| compound | space group | functional | interband ε2 (3 eV) |
|---|---|---|---|
| Ba2 Ge3 Si1 Zn4 | P-4m2 | ML-DFT (r2SCAN) | 20.4 |
| Hf1 In2 Mg2 | I4/mmm | ML-DFT (r2SCAN) | 18.2 |
| Al3 Ba1 Pt2 | C2/m | ML-DFT (r2SCAN) | 7.41 |
| Al12Si2Ir3Pt12Rh3 | F-43m | ML-DFT (r2SCAN) | 11.5 |